Y3NiRh2Si3 [P-62m] by ML-DFT-r2SCAN → elastic constant (C12) 88 GPa